Task: estimate the ML-r²SCAN+rVV10 with HSE06 band edges result for K(110)/MgAl2O4(001).
Answer: Schottky barrier Φ_n 1.53 eV

Q: What does ML-r²SCAN+rVV10 with HSE06 band edges give for Pb(001)/ScPO4(100)?
A: The Schottky barrier Φ_n is 1.75 eV.

Task: estimate the ML-r²SCAN+rVV10 with HSE06 band edges result for Na(110)/MgTiO3(10−14).
Answer: Schottky barrier Φ_n 0.51 eV

Task: estimate the ML-r²SCAN+rVV10 with HSE06 band edges result for Nb(110)/Nb2O5(100).
Answer: Schottky barrier Φ_n 0.38 eV

Task: estimate the ML-r²SCAN+rVV10 with HSE06 band edges result for Ir(001) on ZnF2(110) (rutile structure).
Answer: Schottky barrier Φ_n 2.16 eV

Q: What does ML-r²SCAN+rVV10 with HSE06 band edges give for W(110) on CaMoO4(112) (scheelite structure)?
A: The Schottky barrier Φ_n is 0.65 eV.

Task: estimate the ML-r²SCAN+rVV10 with HSE06 band edges result for Sb(0001)/SrO(001).
Answer: Schottky barrier Φ_n 3.51 eV

Task: estimate the ML-r²SCAN+rVV10 with HSE06 band edges result for Sb(0001)/tetragonal zirconia-structured ZrO2(101).
Answer: Schottky barrier Φ_n 1.91 eV